Predictions of a model fitted to DFT for possibly hypothetical materials

* hexagonal As₂S₃ [#173]: ML-DFT-r2SCAN thin-film piezo coefficient e31f (max.) 0.139 C m⁻²
* monoclinic SeP₅ [#8]: ML-r2SCAN+rVV10 and r2SCAN thin-film piezo coefficient e31f (max.) 0.135 C m⁻²
* monoclinic ordered Sr₁.₅Ca₁.₅Ag₃SO₂F₃ [#4]: ML-DFT-r2SCAN thin-film piezo coefficient e31f (max.) 0.188 C m⁻²
* hexagonal KZnBe₃F₉ [#188]: ML-DFT-r2SCAN thin-film piezo coefficient e31f (max.) 0.087 C m⁻²
* tetragonal Al₂SnS₄ [#97]: ML-DFT-r2SCAN thin-film piezo coefficient e31f (max.) 0.81 C m⁻²
* BiYO2(CN2) [P3m1]: ML-DFT-r2SCAN thin-film piezo coefficient e31f (max.) 0.67 C m⁻²
* monoclinic Li₂AlAg₃F₈ [#8]: ML-DFT-r2SCAN thin-film piezo coefficient e31f (max.) 0.82 C m⁻²
* tetragonal ordered MgSn₀.₅Si₀.₅As₂ [#82]: ML-r2SCAN+rVV10 and r2SCAN thin-film piezo coefficient e31f (max.) 0.138 C m⁻²
* hexagonal La₃MnInS₇ [#173]: ML-r2SCAN and HSE06 thin-film piezo coefficient e31f (max.) 1.03 C m⁻²
* monoclinic ordered CdSiAs₀.₅P₁.₅ [#5]: ML-DFT-r2SCAN thin-film piezo coefficient e31f (max.) 0.184 C m⁻²
* monoclinic Cs₄BiSb₃ [#4]: ML-DFT-r2SCAN thin-film piezo coefficient e31f (max.) 0.131 C m⁻²
* Na2CdSn2S6 [Pm]: ML-DFT-r2SCAN thin-film piezo coefficient e31f (max.) 0.40 C m⁻²
* tetragonal CaLaGaO₄ [#107]: ML-DFT-r2SCAN thin-film piezo coefficient e31f (max.) 1.82 C m⁻²
* tetragonal Mg₄OSe₂S [#115]: ML-r2SCAN+rVV10 and r2SCAN thin-film piezo coefficient e31f (max.) 0.41 C m⁻²
* orthorhombic Ag₂HgGeS₄ [#31]: ML-DFT-r2SCAN thin-film piezo coefficient e31f (max.) 0.61 C m⁻²
* tetragonal Ba₄SbAsO [#107]: ML-r2SCAN+rVV10 and r2SCAN thin-film piezo coefficient e31f (max.) 0.203 C m⁻²
* monoclinic HgZn₆O₇ [#5]: ML-DFT-r2SCAN thin-film piezo coefficient e31f (max.) 1.31 C m⁻²
* FeSc(SbO4)2 [I-4m2]: ML-r2SCAN+U and HSE06 thin-film piezo coefficient e31f (max.) 0.301 C m⁻²
* LaYO2(SiN2) [P3m1]: ML-DFT-r2SCAN thin-film piezo coefficient e31f (max.) 1.10 C m⁻²
* hexagonal Ba₃Al₂TeO₉ [#186]: ML-r2SCAN+U and HSE06 thin-film piezo coefficient e31f (max.) 0.303 C m⁻²
* monoclinic Mg₂NiTeO₆ [#9]: ML-r2SCAN+U and HSE06 thin-film piezo coefficient e31f (max.) 0.63 C m⁻²
* monoclinic LiGeGaSe₃ [#8]: ML-r2SCAN+rVV10 and r2SCAN thin-film piezo coefficient e31f (max.) 0.360 C m⁻²
* AgSrGaSe3 [Cm]: ML-r2SCAN+rVV10 and r2SCAN thin-film piezo coefficient e31f (max.) 0.44 C m⁻²
* monoclinic Mn₂VO₃(PO₄) [#8]: ML-DFT-r2SCAN thin-film piezo coefficient e31f (max.) 2.40 C m⁻²